Machine-learning estimates, not calculations

NdGa<sub>2</sub> (0001)/β-W (100) / estimated r2SCAN+rVV10 / ideal work of separation 3.9 J/m2
Nb<sub>2</sub>Se (001)/Pt<sub>2</sub>Si (112) / estimated r2SCAN+rVV10 / ideal work of separation 1.7 J/m2
TaGe<sub>2</sub> (10-10)/Pd<sub>2</sub>B (110) / estimated r2SCAN+rVV10 / ideal work of separation 3 J/m2
ThP (100)/Ta<sub>5</sub>B<sub>6</sub> (111) / estimated r2SCAN+rVV10 / ideal work of separation 2.6 J/m2